Estimates, from a fitted model

# ML-estimated energy of formation [eV atom⁻¹]; ML-estimated mean atomic volume [Å³/atom]; ML-estimated shear modulus [GPa]; ML-estimated bulk modulus [GPa]
Ti2CoNi = -0.40 13.54 48 153
monoclinic Ce4Ga23Ni6 (C2/m) = -0.49 17.24 49 95
rhombohedral BaGeAs2 (R-3m) = -0.68 28.0 20 44.9
monoclinic CdBi2 (P21/c) = -0.01 29.7 13 38.4
orthorhombic NaCdF3 (Pnma) = -2.6 13.55 23 56
Sb2N = 0.22 21.6 30 47.5
FeI3 (P21/c) = -0.30 35.8 7.5 12.3
ordered DySb0.4P0.6 = -1.5 25.2 50 80
Cl2CsIO2 = -1.1 26.6 5.9 11.6
Mo0.57W0.43 = -0.04 15.65 140 286
K(CuTe)2 = -0.49 25.5 12 34.2
Rb2MoI6 = -0.9 39.9 5.7 12.8
Y5Fe24 = -0.07 14.59 59 113
scandium trihydride = -0.52 7.72 59 89
Fe(BiS2)2 = -0.42 23.1 20 40.0
SmO2 = -3.3 13.38 67 167
Co2Ge2O7 = -1.6 10.68 68 133
Mo1.16Pt1.84 = -0.29 14.98 130 282
BeCdAg6Sb2Te10 = -0.17 28.3 13 40.3
Sc5As3 = -1.3 19.92 56 92
LiYbAl3Cu2 = -0.35 16.53 47 82
NiH6SeO7 = -1.0 9.14 21 36.8
Pr3Fe5S12 = -1.3 20.2 28 57
BaLa2C2O6F2 = -3.1 14.11 35 78
Br7Eu2Tl = -1.8 33.1 8 19.4
Ba0.05Sr1.95Sb = -1.0 36.9 21 33.7
LiTlBBr5 = -1.0 29.0 5.3 12.5
GeHN = -0.07 13.24 25 32.3
orthorhombic Dy2Mo5O18 (Pbcn) = -2.4 15.52 27 45.0
Ni2SeO5 = -1.1 11.15 55 108
Rb2TiNiCl8 = -1.8 26.5 9 17.9
LiNi2 = -0.06 11.95 51 116